1. amorphous Y63Si27Ta10 oxide: ML-r2SCAN meta-GGA (remark: a learned potential made the glass) formation energy E_f -3.47 eV atom⁻¹
2. Cr(110) bonded to W2B(101) (CuAl2 type): ML-r2SCAN+rVV10 (remark: this method failed a lab check) work of separation W_sep 4.82 J m⁻²
3. amorphous Ge73Hf27 oxynitride with 31% N: ML-r2SCAN meta-GGA (remark: a learned potential made the glass) static relative permittivity ε_r 12.1
4. Ba3NiAgS5O4 [No. 2]: ML-r2SCAN+U orientation-averaged linear expansion coefficient α(300 K) 17.1 ppm/K
5. Zn(0001) bonded to WB(110) (α-MoB type): ML-r2SCAN+rVV10 (remark: this method failed a lab check) work of separation W_sep 1.99 J m⁻²
6. LaSbRuO6 [No. 14]: ML-r2SCAN meta-GGA directionally averaged lattice thermal conductivity κ_l at 300 K for a monoisotopic composition (Peierls–Boltzmann equation, r2SCAN) 4.0 W/m-K
7. In0.8125Al0.1875As0.375P0.625/GaAs0.5625Sb0.4375 on AlAs0.625Sb0.375(001): ML-HSE06+SOC (remark: this method failed a lab check) valence-band offset (In0.8125Al0.1875As0.375P0.625 minus GaAs0.5625Sb0.4375) -0.69 eV
8. Li7CN2 [No. 123], (101) slab: ML-r2SCAN meta-GGA electron work function 2.49 eV
9. Zr5Fe4Zn [No. 123], (111) slab: ML-r2SCAN meta-GGA surface energy 1.93 J m⁻²
10. Sr2LuTaO6 [R3m], (11-23) surface: ML-r2SCAN meta-GGA surface energy 1.37 J m⁻²
11. Ba2TiO4(10-1) with a KMgF3(110) overlayer: ML-r2SCAN+rVV10 with HSE06 band edges valence-band offset (KMgF3 minus Ba2TiO4) -3.29 eV
12. Li2HgCaIn2 [No. 11], (100) slab: ML-r2SCAN+D4 electron work function 3.06 eV
13. Hf4Ca2O [C2/m], (31-1) surface: ML-r2SCAN meta-GGA electron work function 3.21 eV
14. amorphous Al57Si43 oxynitride with 35% N: ML-r2SCAN meta-GGA (remark: a learned potential made the glass) predicted energy gap including band tails 3.38 eV
15. ScU14InCo7S37 [No. 1], T/K = 300: ML-r2SCAN meta-GGA lattice contribution to thermal conductivity in the isotopically pure limit 1.61 W/m-K
16. K3ReSnH12 [No. 9]: ML-r2SCAN meta-GGA (remark: without LO-TO splitting) highest Γ-point phonon frequency 2217 cm-1
17. YV7O19 [No. 188]: ML-r2SCAN meta-GGA (remark: without LO-TO splitting) highest Γ-point phonon frequency 1088 cm-1
18. RhAl4Ge [No. 143], (10-11) slab: ML-r2SCAN meta-GGA surface energy 1.12 J m⁻²
19. amorphous Te0.39Pb0.22Bi0.22Nb0.17O1.76: ML-r2SCAN+rVV10 (remark: a learned potential made the glass) Young's modulus 40.7 GPa
20. fcc palladium, single zinc impurity atom: ML-r2SCAN meta-GGA solution enthalpy referenced to the pure solute element -1.49 eV
21. molybdic oxide [No. 19], T/K = 300: ML-r2SCAN meta-GGA lattice contribution to thermal conductivity in the isotopically pure limit 4.8 W/m-K
22. amorphous Te0.78Ge0.22: ML-r2SCAN+D3 (remark: a learned potential made the glass) predicted gap without tail states 0.92 eV
23. K0.5Ag0.5Ta0.5Nb0.5O3/KTaxNb1−xO3 (x = 0.5) interface grown on La0.5Bi0.5Al0.5Sc0.5O3(001): an ML model of a dielectric-dependent hybrid+SOC (remark: this method failed a lab check) valence-band offset (K0.5Ag0.5Ta0.5Nb0.5O3 minus KTa0.5Nb0.5O3) 0.52 eV
24. Mo(110) bonded to Si-terminated La2SiO5(010) (X1 oxyorthosilicate type): ML-r2SCAN+rVV10 with HSE06 band edges electron injection barrier 1.86 eV
25. I-43d Bi4Si3O12(110) on R-3m RbSmSe2(10-14): ML-r2SCAN+rVV10 (remark: this method failed a lab check) work of separation W_sep 0.64 J m⁻²
26. Ti5VN3 [Cmmm], (010) surface: an ML model of the study of adsorption in HSE06 (starting from r2SCAN's structures) HSE06 ΔE_ads(N) -2.27 eV
27. O-terminated diamond(100) with a TiCu2Al overlayer: ML-r2SCAN meta-GGA interfacial energy -4.33 J m⁻²
28. BaHfxSn1−xO3 (x = 0.25)/LaAlO3 interface grown on LaInO3(001): an ML model of a dielectric-dependent hybrid+SOC (remark: this method failed a lab check) valence-band offset (BaHf0.25Sn0.75O3 minus LaAlO3) -0.67 eV
29. Sr2In2O5 [Ima2]: ML-r2SCAN+U bulk elastic modulus 109 GPa
30. tetragonal BaTiO3(100) contacted by HfB2(10-11): ML-r2SCAN+rVV10 with HSE06 band edges (remark: this method failed a lab check) electron injection barrier 0.25 eV
31. ordered BeTe0.5Se0.5 [No. 115], antisite tellurium on the beryllium sublattice: ML-DD-RSH-CAM (remark: further charges may be stable) (0/+) charge transition level above the VBM 0.89 eV
32. amorphous Al74Sc12Mg10Ir4 oxide: ML-r2SCAN with HSE06's shift (remark: a learned potential made the glass; this method failed a lab check) predicted E_g (Tauc) 5.28 eV